Estimated by a model fitted to DFT

When the NbSe2(0001) (P63/mmc)/TiTc(111) (Pm-3m) interface is calculated with ML-estimated r2SCAN+rVV10, the work of interfacial separation is 2.45 J/m^2. When the V5Si3(100) (I4/mcm)/PtO2(100) (Pnnm) interface is calculated with ML-estimated r2SCAN+rVV10 (remark: this method failed a lab check: work of separation), the work of interfacial separation is 4.97 J/m^2. When the TbMg(100) (Pm-3m)/KMgF3(110) (Pm-3m) interface is calculated with ML-estimated r2SCAN+rVV10 (remark: this method failed a lab check: work of separation), the work of interfacial separation is 1.09 J/m^2. When the Ru(10-11) (P63/mmc)/Ni2Si(001) (Pnma) interface is calculated with ML-estimated r2SCAN+rVV10, the work of interfacial separation is 4.45 J/m^2.